triclinic Al6N8OsV9 [P-1]; ML-r2SCAN; modulus of rigidity 138 GPa
orthorhombic InN5Zr3 [Cmc21]; ML-r2SCAN; modulus of rigidity 88 GPa